Estimates from a network trained on simulations for possibly hypothetical materials:

* MgF2 (magnesium fluoride) in P-62m, no. 189: ML-r2SCAN energy separation between the two highest valence bands 0.010 eV
* GaTlBr3Cl in I4/mmm, no. 139: ML-r2SCAN+rVV10 energy separation between the two highest valence bands 0.004 eV
* SrLi2C3 in I4/mmm, no. 139: ML-r2SCAN energy separation between the two highest valence bands 0.176 eV
* C2H8FN4O4P in P1, no. 1: ML-r2SCAN+rVV10 energy separation between the two highest valence bands 0.059 eV
* ordered BiTe0.5S2.5 in P1, no. 1: ML-r2SCAN+rVV10 energy separation between the two highest valence bands 0.234 eV
* Se24H30Cl2N2O6 in P-1, no. 2: ML-r2SCAN+rVV10 energy separation between the two highest valence bands 0.061 eV
* RhSbSe3 in Pnma: ML-r2SCAN energy separation between the two highest valence bands 0.090 eV
* CsRbS in Pnma, no. 62: ML-r2SCAN+rVV10 energy separation between the two highest valence bands 0.001 eV
* SnZnRb2Se4 in Fmmm, no. 69: ML-r2SCAN+rVV10 energy separation between the two highest valence bands 0.004 eV
* In3TeMo3Cl3O11 in P-1: ML-r2SCAN+rVV10 energy separation between the two highest valence bands 0.070 eV
* Sr6Sb3As in P21/c: ML-r2SCAN+rVV10 energy separation between the two highest valence bands 0.001 eV
* SnCu4ZnTe2O12 in P-1, no. 2: ML-r2SCAN energy separation between the two highest valence bands 0.033 eV